Tl3Se2S [Immm] | ML-r2SCAN+rVV10 | wavelength of the reflectance dip 670 nm
AgCoSe4 [P2/m, #10] | ML-r2SCAN | wavelength of the reflectance dip 519 nm
Pt5Ti2Sc4Mg5Tb4 [R3m, #160] | ML-r2SCAN | wavelength of the reflectance dip 426 nm
AuPd7VNb4 [Pmma, #51] | ML-r2SCAN | wavelength of the reflectance dip 439 nm
Sn2Y [Fd-3m, #227] | ML-r2SCAN | wavelength of the reflectance dip 463 nm
Sc4Rh2PtZn [R-3m] | ML-r2SCAN | wavelength of the reflectance dip 446 nm
ScVGe [P4/nmm, #129] | ML-r2SCAN | wavelength of the reflectance dip 518 nm
BHf2ZrN4 [Imma, #74] | ML-r2SCAN | wavelength of the reflectance dip 434 nm
Sc2Ni2SiB [Immm] | ML-r2SCAN | wavelength of the reflectance dip 520 nm
Zr4VGa3Ni2Pt [Pca21] | ML-r2SCAN | wavelength of the reflectance dip 495 nm
SrLa4Zr5 [P4/mmm] | ML-r2SCAN | wavelength of the reflectance dip 532 nm
Au3CuBi4 [P4mm, #99] | ML-r2SCAN | wavelength of the reflectance dip 518 nm